formula	space group	functional	result
Co₂₅Ga₂₁Zn₉Mg₁₄	Pmmm	ML-r2SCAN meta-GGA	largest spin moment within a sphere 1.3 μB
TeS2	P21	ML-r2SCAN+rVV10	electron density of states mass 1.5 m_e
PtCdTeO₆	P4₂nm	ML-r2SCAN meta-GGA	highest longitudinal phonon frequency at gamma 759 cm-1
Ta2Nb2Mo3	C2/m	ML-r2SCAN meta-GGA	interband ε2 (0.5 eV) 88
VMo₃	Pm3̄n	ML-r2SCAN meta-GGA	vibrational free energy (298 K) -3 meV/atom
Pt₈MgCa₃	R3m	ML-r2SCAN meta-GGA	plasmonic quality −ε1/ε2 at 633 nm 0.4
Cd₃Ca₄Sb₈	I4̄2m	ML-r2SCAN+rVV10	reflectance (dip in reflectance) 28 %
Mg2Al4Co3B6	Immm	ML-r2SCAN meta-GGA	daylight through a 10 nm film 29 %